{"compound": "Co4SiTc3", "space_group": "I4/mmm", "method": "ML-r²SCAN", "optical reflectivity R at 633 nm [%]": 65}
{"compound": "As3CaNbZn", "space_group": "P21/m", "method": "ML-r2SCAN+rVV10", "optical reflectivity R at 633 nm [%]": 43}
{"compound": "Lu2Ni4Zr", "space_group": "P42/mnm", "method": "ML-r²SCAN", "optical reflectivity R at 633 nm [%]": 61}
{"compound": "AuBa3Rh6Sr14Zn10", "space_group": "Pmmn", "method": "ML-r²SCAN", "optical reflectivity R at 633 nm [%]": 55}